# Properties predicted by machine learning for real and hypothetical materials (not simulated directly)

We ran ML-G0W0 with spin-orbit coupling on Be$_2$SnO$_4$ [P1] and found that its predicted band-gap energy is 5.25 eV.
We ran ML-r2SCAN+rVV10 on the hexagonal Ru(0001)/cation-ordered rock-salt Li$_3$NbO$_4$(110) interface (remark: this method failed a lab check) and found that its work of separation is 1.01 J/m^2.
When the U$_5$Ge$_3$(110) surface [I4/mcm] is calculated with ML-r²SCAN, the WF is 3.41 eV.
We ran an ML model of a dielectric-dependent hybrid + SOC on PbZrO$_3$/KSb$_{0.5}$Ta$_{0.5}$O$_3$, (001) orientation, at the in-plane lattice constant of BaHf$_{0.25}$Ti$_{0.75}$O$_3$ (remark: this method failed a lab check) and found that its valence band offset of PbZrO$_3$ with respect to KTa$_{0.5}$Sb$_{0.5}$O$_3$ is 1.23 eV.
When Li2HgSnSeS3 [Pc, monoclinic] (carriers: holes) is calculated with ML-HSE06 with spin-orbit coupling where it matters, averaged at 300 K, over all directions, the direction-averaged hole mass from HSE06 is 1.11 m0.
We ran ML-r2SCAN+rVV10 on Pnma SrH2(100) on Fm-3m PbSe(111) (remark: this method failed a lab check) and found that its work of separation is 0.54 J/m^2.
When Fe substituting for Zn in Bi$_6$ZnO$_7$(PO$_4$)$_2$ [C2] is calculated with ML-r2SCAN with HSE06 band edges (remark: further charges may be stable), the (0/-) CTL above the VBM is 3.67 eV.
When SiBiTeS2 [Pbca] is calculated with ML-r2SCAN+D4, the isotopically pure average lattice thermal conductivity at 300 K (r2SCAN, BTE) is 1.21 W m⁻¹ K⁻¹.
We ran ML-r2SCAN+rVV10 on amorphous Al80La20 oxide (remark: a learned potential made the glass) and found that its dens. is 3.97 g/cm^3.
We ran ML-r2SCAN+rVV10, quasi-harmonic to first order on Tm$_3$AlN [Pm-3m] and found that its mean linear thermal expansion coefficient at 300 K from r2SCAN is 8.0 ×10⁻⁶ K⁻¹.
When a neutral vacant Rb site in Rb$_2$PbSi$_3$O$_9$ [P6$_3$/m] (under rubidium-rich conditions) is calculated with ML-r²SCAN, the E$_f$ is 5.61 eV.
When PbBi6Te10 [R-3m] is calculated with ML-r²SCAN, the shear modulus G is 16.0 GPa.
When the a-Al$_2$Sr$_2$O$_5$–InAlAs$_2$ interface is calculated with ML-r2SCAN with hybrid band edges (remark: a learned potential made the glass; this method failed a lab check), the electron tunneling barrier is 1.76 eV.
When MnSn2F6 [P-3m1] is calculated with ML-HSE, the predicted band-gap energy is 4.00 eV.
When La$_3$Ni$_2$Ge$_3$ [Pna2$_1$] is calculated with ML-r²SCAN, the plasma energy ħω_p is 1.64 eV.
We ran ML-r²SCAN on SrCa$_6$PtO$_9$ [P2$_1$] and found that its effective hole mass is 3.12 m0.
We ran ML-r²SCAN on a neutral vacant Sc site in Sc$_{21}$Ga$_{11}$ [Amm2] (under scandium-rich conditions) and found that its E$_f$ is 1.13 eV.
When the a-B$_{0.8}$Hf$_{0.2}$O$_{1.37}$N$_{0.15}$–1L MoTe$_2$ interface is calculated with ML-r2SCAN with hybrid band edges (remark: a learned potential made the glass; this method failed a lab check), the electron tunneling barrier is 2.33 eV.
We ran ML-r2SCAN+rVV10 on Gd$_2$MgO$_4$ [Fd-3m] and found that its shear modulus G is 56 GPa.
We ran ML-HSE06 + SOC on InP/In$_{0.0625}$Al$_{0.75}$Ga$_{0.1875}$Sb, (110) orientation, at the in-plane lattice constant of InP (remark: this method failed a lab check) and found that its conduction band offset of In$_{0.0625}$Al$_{0.75}$Ga$_{0.1875}$Sb with respect to InP is 0.45 eV.
When Li4Fe3Cu4SnO11 [C2] is calculated with ML-r2SCAN+U, the predicted band-gap energy is 1.24 eV.
We ran ML-r2SCAN+rVV10 on amorphous chromium-boron (84 at.% Cr and 16 at.% B, mass density 2.746 g cm⁻³) (remark: a learned potential made the glass) and found that its ΔE$_f$ is 0.43 eV atom⁻¹.
When amorphous As19Bi16Te65 is calculated with an ML model of a learned potential, the dens. is 5.71 g/cm^3.
When NaH$_3$F$_4$ [R-3c] is calculated with ML-r²SCAN, the CBM effective mass is 0.61 m0.